Calculated results with some random noise added

GaN, pair made of Mn incorporated on the Ga sublattice and a vacancy on the Ga sublattice
functional: approximate hybrid DFT (HSE06)
trap level E_t − E_v (2+/+): 0.54 eV

h-BN, pair made of Al incorporated on the B sublattice and Al incorporated on the B sublattice
functional: approximate hybrid DFT (HSE06)
remark: Al_B–Al_B(0) has rearranged away from the named sites
trap level E_t − E_v (+/0): 0.36 eV